Output of a DFT surrogate for possibly hypothetical materials (not first-principles results)

Within ML-r2SCAN meta-GGA, Cu₃P₁₁ (Cm, no. 8) (temperature: 300) is found to have an average lattice thermal conductivity κ_L at 300 K without isotope scattering (Boltzmann transport equation, r2SCAN) of 3.9 W/(m·K).

Within ML-r2SCAN meta-GGA, NaBa₂B₅O₁₀ (P2₁/m, no. 11) (at 300 K) is found to have a κ_L (isotopically pure) of 1.59 W/(m·K).

Na₂Zn₂O₃ (P4₃2₁2, no. 96) was studied in ML-r2SCAN meta-GGA, where its average lattice thermal conductivity κ_L at 300 K without isotope scattering (Boltzmann transport equation, r2SCAN) equals 3.6 W/(m·K).

Within ML-r2SCAN+rVV10, CsLaMgSe₃ (Cmcm, no. 63) (at 300 K) is found to have a κ_L (isotopically pure) of 1.19 W/(m·K).

Ba₂YGeN (P2₁/m, no. 11) (at 300 K) was studied in ML-r2SCAN+rVV10, where its κ_L (isotopically pure) equals 1.89 W/(m·K).

Within ML-r2SCAN meta-GGA, Pt₂HfO₆ (Cmmm, no. 65) (at 300 K) is found to have a κ_L (isotopically pure) of 39 W/(m·K).

Ba₃SrMn₂S₆ (I-42m, no. 121) (at 300 K) was studied in ML-r2SCAN meta-GGA, where its κ_L (isotopically pure) equals 1.86 W/(m·K).

Ba₂TeRh₂O₈ (I-43m, no. 217) (at 300 K) was studied in ML-r2SCAN+U, where its κ_L (isotopically pure) equals 3.6 W/(m·K).

GeSeO (P2₁/c, no. 14) (at 300 K) was studied in ML-r2SCAN+rVV10, where its κ_L (isotopically pure) equals 2.36 W/(m·K).

InGaAsP (I2₁2₁2₁, no. 24) (at 300 K) was studied in ML-r2SCAN+rVV10, where its κ_L (isotopically pure) equals 24.2 W/(m·K).

Ga₃Sn₂Ir₅Se₁₅ (R3m, no. 160) (at 300 K) was studied in ML-r2SCAN meta-GGA, where its κ_L (isotopically pure) equals 4.7 W/(m·K).

Within ML-r2SCAN meta-GGA, Sr₄P₂Te (Fd-3m, no. 227) (at 300 K) is found to have a κ_L (isotopically pure) of 2.65 W/(m·K).